crystal & space group & system & theory & remark & result \\
\hline
rhombohedral K$_{2}$LaSb$_{4}$O$_{12}$F & R-3 & - & ML-r2SCAN+rVV10 & - & B$_{0}$ 61 GPa \\
hexagonal CaRh$_{6}$SiP$_{3}$ & P-6m2 & - & ML-DFT-r2SCAN & - & B$_{0}$ 212 GPa \\
orthorhombic Ti$_{2}$Bi$_{3}$Cu$_{2}$ & Cmmm & Va$_{Ti}^{×}$, under titanium-rich conditions & ML-DFT-r2SCAN & - & formation energy E$_{f}$ 1.2 eV \\
InAlAs$_{2}$ (001)/Sc$_{5}$Si$_{3}$ interface & - & - & ML-r2SCAN with HSE06 band edges & this method failed a lab check & n-type Schottky barrier height 0.3 eV \\
triclinic Sm$_{6}$Ti$_{3}$TeO$_{18}$ & P1 & - & ML-DFT-r2SCAN & - & shear modulus 72 GPa \\
BaHBr (001)/ZrS$_{3}$ (001) stack & - & - & ML-r2SCAN+rVV10 with HSE06 band edges & - & valence band discontinuity ΔE$_{v}$ (positive if higher in BaHBr) 0.4 eV \\
2L-CuAsP$_{2}$Se$_{6}$ & - & - & ML-r2SCAN+rVV10 & this method failed a lab check & work of separation W$_{sep}$ 0.28 J m⁻² \\
GaP (110)/W interface & - & - & ML-DFT-r2SCAN & - & specific interfacial energy 1.7 J m⁻² \\